formula & symmetry & theory & effective mass (holes) [m_0] \\
\hline
I$_4$O$_{12}$Sn & P$\bar{1}$, triclinic & ML-r2SCAN+rVV10 & 4 \\
AgAsO$_6$Zn & P$\bar{3}$1c, trigonal & ML-DFT (r2SCAN) & 1.8 \\